Surrogate-model predictions

At the surrogate r2SCAN+rVV10 level, Cmcm SrSn(001) on P63/mmc C(0001) shows a work of separation per unit area of 0.3 J m⁻².

According to surrogate r2SCAN+rVV10, TiAl(101) deposited on VB(101) (CrB type) (remark: this method has passed no lab check, and failed one on pairs that react) has an interface separation energy of 4 J m⁻².

According to surrogate r2SCAN+rVV10, VB(111) (Cmcm) on top of Mn5Ge3(10-10) (P6_3/mcm) has a work of separation per unit area of 3.3 J m⁻².

At the surrogate r2SCAN+rVV10 level, MoSi2(101) (I4/mmm) on top of HfH2(101) (I4/mmm) shows a work of separation per unit area of 2.9 J m⁻².

At the surrogate r2SCAN+rVV10 level, NbSb2(001) (C2/m) on top of YB12(100) (Fm-3m) shows a work of separation per unit area of 3.5 J m⁻².

At the surrogate r2SCAN+rVV10 level, HoMg(100) (Pm-3m) on top of CuRhO2(01-12) (R-3m) (remark: this method failed a lab check: work of separation) shows a work of separation per unit area of 3.8 J m⁻².

According to surrogate r2SCAN+rVV10, Fm-3m Au(100) on C2/m Hf2Te(001) has a work of separation per unit area of 1.9 J m⁻².

According to surrogate r2SCAN+rVV10, NbGa3(101) (I4/mmm) on top of Sb(0001) (R-3m) has a work of separation per unit area of 1.1 J m⁻².

At the surrogate r2SCAN+rVV10 level, BaCu2Se2(001) (Pnma) on top of TaRuSb(110) (F-43m) shows a work of separation per unit area of 2.3 J m⁻².

At the surrogate r2SCAN+rVV10 level, TaN(100) (Fm-3m) on top of ZrSi(111) (Cmcm) shows a work of separation per unit area of 2.6 J m⁻².

At the surrogate r2SCAN+rVV10 level, RuSe2(100) (Pa-3) on top of LaSeF(10-10) (P6_3/mmc) shows a work of separation per unit area of 0.7 J m⁻².

According to surrogate r2SCAN+rVV10, Ta2C(01-11) (P-3m1) on top of Ir2P(100) (Fm-3m) has a work of separation per unit area of 5.9 J m⁻².

According to surrogate r2SCAN+rVV10, Ti2Se(100) (Pnnm) on top of FeRh(110) (Pm-3m) has a work of separation per unit area of 3.2 J m⁻².

According to surrogate r2SCAN+rVV10, PdHg(101) (P4/mmm) on top of LaBi(100) (Fm-3m) has a work of separation per unit area of 1.3 J m⁻².

According to surrogate r2SCAN+rVV10, P63/mmc Dy(10-10) on Pnnm CrB4(101) has a work of separation per unit area of 3.7 J m⁻².

At the surrogate r2SCAN+rVV10 level, VN(100) (Fm-3m) on top of SrAl4O7(100) (C2/c) (remark: this method failed a lab check: work of separation) shows a work of separation per unit area of 0.8 J m⁻².

At the surrogate r2SCAN+rVV10 level, Ti2N(110) (P4_2/mnm) on top of ThSiO4(100) (I4_1/amd) (remark: this method failed a lab check: work of separation) shows a work of separation per unit area of 1.9 J m⁻².

According to surrogate r2SCAN+rVV10, Pnma NiGe(001) on Pnma BaCO3(101) (remark: this method failed a lab check: work of separation) has a work of separation per unit area of 0.5 J m⁻².

At the surrogate r2SCAN+rVV10 level, MgAu(100) (Pm-3m) on top of NiAl(110) (Pm-3m) shows a work of separation per unit area of 2.5 J m⁻².

According to surrogate r2SCAN+rVV10, LaPt2(100) (Fd-3m) on top of Bi(0001) (R-3m) has a work of separation per unit area of 1.6 J m⁻².

At the surrogate r2SCAN+rVV10 level, Cu(100) (Fm-3m) on top of HfGe2(001) (Cmcm) shows a work of separation per unit area of 2.7 J m⁻².

At the surrogate r2SCAN+rVV10 level, Nb3B4(001) (Immm) on top of Li2PdO2(011) (Immm) (remark: this method failed a lab check: work of separation) shows a work of separation per unit area of 3.2 J m⁻².

At the surrogate r2SCAN+rVV10 level, CuZn(110) on ReO3(110) (rhenium trioxide structure) (remark: this method has passed no lab check, and failed one on pairs that react) shows an interface separation energy of 1.1 J m⁻².

According to surrogate r2SCAN+rVV10, Cu(111) (Fm-3m) on top of CdZnTe2(100) (P-4m2) [zincblende (110)] (remark: this method failed a lab check: work of separation) has a work of separation per unit area of 1.2 J m⁻².

According to surrogate r2SCAN+rVV10, Cr3Si(110) (Pm-3n) on top of Ni5Ge3(100) (C2) has a work of separation per unit area of 5.2 J m⁻².

At the surrogate r2SCAN+rVV10 level, FePd(001) (P4/mmm) on top of TmIn3(111) (Pm-3m) shows a work of separation per unit area of 2.8 J m⁻².

According to surrogate r2SCAN+rVV10, TeO2(100) (P4_12_12) on top of LaCuO2(01-12) (R-3m) has a work of separation per unit area of 0.6 J m⁻².

At the surrogate r2SCAN+rVV10 level, Cmcm YSi(001) on Fm-3m TbAs(100) shows a work of separation per unit area of 1.3 J m⁻².

According to surrogate r2SCAN+rVV10, Hf3Te2(001) (I4/mmm) on top of ZnS(100) (F-43m) (remark: this method failed a lab check: work of separation) has a work of separation per unit area of 0.5 J m⁻².

According to surrogate r2SCAN+rVV10, ScPt3(100) (Pm-3m) on top of Ir(110) (Fm-3m) has a work of separation per unit area of 4.7 J m⁻².

At the surrogate r2SCAN+rVV10 level, Ta(110) (Im-3m) on top of ScPt(110) (Pm-3m) shows a work of separation per unit area of 4 J m⁻².

At the surrogate r2SCAN+rVV10 level, Mo2B(211) (I4/mcm) on top of V(100) (Im-3m) shows a work of separation per unit area of 5 J m⁻².